Estimates, from a fitted model

Columns: ML-estimated E_g [eV]; ML-estimated hardness [gigapascals]; ML-estimated atomic volume Ω [Å³]
V2CoWO8: 1.5, 9, 11.04
Zn1.007Te0.945Sb0.0343As0.0147 (F-43m): 2.0, 1.4, 28.2
CaCu2SnSe4: 1.5, 1.9, 24.6
Y3Ge5N9O: 3.3, 15, 12.96
Nd4TlAg3S8: 2.1, 2.3, 23.2
CsTiP2S6: 1.8, 1.7, 25.5
Zn0.95Pd0.05Hg3Se2Cl4: 2.2, 0.69, 26.9
Mn0.75Cu0.25S: 2.0, 2.4, 19.65
Ba4Ir3Se9F2: 1.0, 2.2, 24.7
KY2Cu0.8Ag0.2S4: 2.1, 2.9, 22.7
AgAs(PSe3)2: 1.8, 1.4, 24.2
PrZnSnAs3: 0.45, 3.8, 24.0
FeSb(SeO3)3: 2.7, 4.0, 14.07
La2MnSe1.95Te0.05O2: 1.6, 3.4, 20.4
K3RbSn3Se8: 2.1, 1.0, 32.0
GaSc0.02Al0.98O3: 6.2, 18, 9.38
Ga3.5In1.5As4P (F-43m): 1.4, 5.8, 23.5
Se3I8: 1.5, 0.52, 39.2
VO1.6S0.4: 0.73, 6.7, 11.94
CeNb5Se0.1S13.9: 0.77, 3.6, 20.4
Tb6MgSnO11: 4.3, 9, 14.28
CsGe3P3: 1.8, 3.7, 26.3
LiTaS3: 1.1, 2.4, 18.90
Na5AlSe4: 3.0, 1.1, 25.1
Ti0.26V0.74O2: 0.66, 9, 11.11
GeBi3LaTe7: 0.28, 0.9, 32.4
Sb0.02Bi0.98BrO: 2.7, 1.2, 20.8
K0.9Li0.1Zn4B3O9: 2.5, 5.6, 12.47
ordered GaP0.25Sb0.75: 0.9, 5.3, 26.2
Sn0.25Ge0.75Se: 1.0, 1.1, 24.2
Ir0.7Ru0.3S1.92 (Pa-3): 0.78, 9, 15.80
CeV0.25Ti0.75O4: 2.8, 8, 12.54